Surrogate-model predictions

Task: estimate the surrogate HSE06 hybrid DFT result for migration of the tantalum interstitial in zinc-blende ZnTe (q = 0).
Answer: migration barrier 1.36 eV

Q: What does ML-predicted HSE06 hybrid DFT give for Ge migration by the interstitial mechanism in ZrO2 (P21/c) (monoclinic, charge +2)?
A: The migration barrier is 2.94 eV.

Task: estimate the ML-HSE06 hybrid DFT result for migration of the cobalt interstitial in orthorhombic YF3 (q = +1).
Answer: migration barrier 1.36 eV

Q: What does ML-r2SCAN meta-GGA give for Ti migration by the interstitial mechanism in GaN (P63mc) (wurtzite, charge +4)?
A: The migration barrier is 1.62 eV.